Estimated by a model fitted to DFT

[surrogate HSE06 hybrid DFT] 4H-SiC, complex of a lithium interstitial and carbon-site phosphorus: binding energy Eb (positive if bound) for P_C^• + Li_i′ -> (P_C-Li_i)^× = 0.9 eV
[estimated HSE06 hybrid DFT] m-HfO2, complex of a cobalt interstitial and oxygen-site carbon: binding energy Eb (positive if bound) for C_O′′ + Co_i^× -> (C_O-Co_i)′′ = 0.64 eV